ML estimates for possibly hypothetical materials.

ML-r2SCAN meta-GGA run on InGa3As18Pd2 [P-3m1] finished: reflectivity at the dip = 48.3 %
ML-r2SCAN meta-GGA run on SrAgAs2Ge [I4mm] finished: reflectivity at the dip = 38.9 %
ML-r2SCAN meta-GGA run on Al4Mg2ScSr [#166] finished: reflectivity at the dip = 57.0 %
ML-r2SCAN meta-GGA run on CuRhNb [#194] finished: reflectivity at the dip = 54.8 %
ML-r2SCAN meta-GGA run on Cr3Cu8Ni2Ag4Sn4 [R-3m] finished: reflectivity at the dip = 50.2 %
ML-r2SCAN meta-GGA run on Au5Ba2Ge2 [#123] finished: reflectivity at the dip = 39.0 %
ML-r2SCAN+rVV10 run on La4BaSe5 [#12] finished: reflectivity at the dip = 8.9 %
ML-r2SCAN meta-GGA run on SnMo3C [#221] finished: reflectivity at the dip = 49.6 %